{"formula": "monoclinic Ca2ZrGe4O12", "sg": "P21/m", "case": "T = 300 K", "xc": "ML-r2SCAN", "lattice contribution to thermal conductivity in the isotopically pure limit [W/(m K)]": 1.90}
{"formula": "melt-quenched amorphous Ge–Te–Se (8 at.% Ge, 45 at.% Te and 47 at.% Se)", "xc": "ML-r²SCAN+rVV10", "remark": "a learned potential made the glass", "per-atom formation energy [eV/atom]": 0.03}